Surrogate-model predictions

crystal; symmetry; case; method; result
ordered Hf0.5Zr0.5O2; Pc; complex of Fe replacing Zr and a native O interstitial, an ordered alloy; surrogate DFT-HSE06; association energy for Fe(Zr)[+] + O(i)[0] → (Fe(Zr)-O(i))[+] (energy cost of separating the pair) 0.63 eV
monoclinic HfO2; P21/c; Ba on Hf's site next to Li on Hf's site; ML-estimated DFT-HSE06; association energy for Ba(Hf)[2-] + Li(Hf)[-] → (Ba(Hf)-Li(Hf))[3-] (energy cost of separating the pair) 1.66 eV
ZrSiO4; I41/amd; Ga on Zr's site next to Li on Si's site; estimated DFT-HSE06; association energy for Ga(Zr)[+] + Li(Si)[+] → (Ga(Zr)-Li(Si))[2+] (energy cost of separating the pair) 1.17 eV
wurtzite zinc monoxide; P63mc; complex of La replacing Zn and Sn replacing Zn; estimated DFT-HSE06; association energy for La(Zn)[+] + Sn(Zn)[+] + e⁻ → (La(Zn)-Sn(Zn))[+] (energy cost of separating the pair) 0 eV
α-gallium mononitride; -; complex of O replacing N and a native Ga interstitial; ML-estimated DFT-HSE06; association energy for O(N)[+] + Ga(i)[+] + 2 e⁻ → (O(N)-Ga(i))[0] (energy cost of separating the pair) 0.82 eV
alpha-quartz SiO2; P3221; interstitial F next to interstitial O; estimated DFT-HSE06; association energy for F(i)[-] + O(i)[2-] → (F(i)-O(i))[3-] (energy cost of separating the pair) -1.01 eV
CuAu-I ordered InGaAs2; P-4m2; K on Ga's site next to interstitial Cr, an ordered alloy; ML-predicted DFT-HSE06; association energy for K(Ga)[-] + Cr(i)[+] → (K(Ga)-Cr(i))[0] (energy cost of separating the pair) 1.22 eV
cubic boron monoarsenide; -; complex of P replacing As and an As monovacancy; surrogate DFT-HSE06; association energy for Fermi energy at the valence band edge (energy cost of separating the pair) 0.1 eV
2H-molybdenum(IV) sulfide; -; complex of the Li interstitial and the O interstitial; ML-DFT-HSE06; association energy for neutral defects (energy cost of separating the pair) 0.2 eV
zinc-blende gallium monophosphide; -; complex of a Ga monovacancy and the Fe interstitial; ML-predicted DFT-HSE06; association energy for Fermi energy at the valence band edge (energy cost of separating the pair) 1.08 eV
monoclinic zirconium oxide; -; complex of B replacing Zr and Na replacing Zr; surrogate DFT-HSE06; association energy for B(Zr)[-] + Na(Zr)[3-] → (B(Zr)-Na(Zr))[4-] (energy cost of separating the pair) 0.23 eV
bixbyite indium sesquioxide; -; complex of Mo replacing In and the H interstitial; ML-estimated DFT-HSE06; association energy for Fermi energy at the conduction band edge (energy cost of separating the pair) -0.28 eV
bixbyite scandium(III) oxide; -; complex of C replacing O and a Sc monovacancy; ML-estimated DFT-HSE06; association energy for C(O)[6+] + V(Sc)[-] → (C(O)-V(Sc))[5+] (energy cost of separating the pair) 5.37 eV
zinc-blende Si0.5Ge0.5; -; complex of Cu replacing Ge and the O interstitial, an ordered alloy; ML-predicted DFT-HSE06; association energy for neutral defects (energy cost of separating the pair) 0.67 eV
A-lanthanum(III) oxide; -; complex of C replacing O and a native O interstitial; estimated DFT-HSE06; association energy for neutral defects (energy cost of separating the pair) 3.71 eV
4H-carborundum; P63mc; complex of a C monovacancy and the Fe interstitial; ML-estimated DFT-HSE06; association energy for neutral defects (energy cost of separating the pair) 2.86 eV
cubic zinc telluride; -; complex of Mg replacing Zn and Si replacing Te; ML-estimated DFT-HSE06; association energy for neutral defects (energy cost of separating the pair) 0.29 eV
theta-aluminium oxide; C2/m; complex of La replacing Al and Sc replacing Al; surrogate DFT-HSE06; association energy for La(Al)[0] + Sc(Al)[0] → (La(Al)-Sc(Al))[0] (energy cost of separating the pair) 0.09 eV
InGaZnO4; P2/m; Be on Ga's site next to Hf on In's site, an ordered alloy; ML-predicted DFT-HSE06; association energy for Be(Ga)[+] + Hf(In)[+] → (Be(Ga)-Hf(In))[2+] (energy cost of separating the pair) -0.11 eV
2H-tungsten(IV) selenide; P63/mmc; complex of P replacing Se and Ti replacing W; ML-estimated DFT-HSE06; association energy for P(Se)[-] + Ti(W)[-] → (P(Se)-Ti(W))[2-] (energy cost of separating the pair) -0.5 eV
BN; F-43m; Ta on B's site next to Y on B's site; ML-predicted DFT-HSE06; association energy for Ta(B)[-] + Y(B)[0] → (Ta(B)-Y(B))[-] (energy cost of separating the pair) 0.95 eV
zinc-blende gallium monoarsenide; -; complex of P replacing As and Se replacing As; surrogate DFT-HSE06; association energy for P(As)[0] + Se(As)[+] → (P(As)-Se(As))[+] (energy cost of separating the pair) -0.01 eV
diamond cubic elemental silicon; Fd-3m; complex of a substitutional S impurity and the K interstitial; surrogate DFT-HSE06; association energy for Fermi energy at the conduction band edge (energy cost of separating the pair) 0.8 eV
calcium difluoride (CaF2); Fm-3m; complex of Hf replacing Ca and Li replacing Ca; surrogate DFT-HSE06; association energy for Hf(Ca)[-] + Li(Ca)[-] → (Hf(Ca)-Li(Ca))[2-] (energy cost of separating the pair) -0.08 eV